orthorhombic Mg$_{7}$Ni$_{5}$Y (No. 44); ML-r2SCAN; estimated bandgap energy: 0.00 eV
hexagonal NZn$_{3}$Zr$_{5}$ (No. 193); ML-r2SCAN; estimated bandgap energy: 0.00 eV
cubic Pt$_{4}$Si$_{4}$Ti$_{3}$V (No. 215); ML-r2SCAN; estimated bandgap energy: 0.00 eV
Cu6Al5 (Cm); ML-r2SCAN; estimated bandgap energy: 0.00 eV